Neural-network predictions

ML-hybrid DFT (HSE06) predicts that ReS2O9Cl (#2) has an estimated band-gap energy of 3.7 eV.
ML-hybrid DFT (HSE06) predicts that Rb13Nb2In6Bi10 (#225) has an estimated band-gap energy of 0.6 eV.
ML-hybrid DFT (HSE06) predicts that La5O5(O2)3 (#8) has an estimated band-gap energy of 1.5 eV.
ML-hybrid DFT (HSE06) gives AgPtCrO4 (#74) an estimated band-gap energy of 2.4 eV.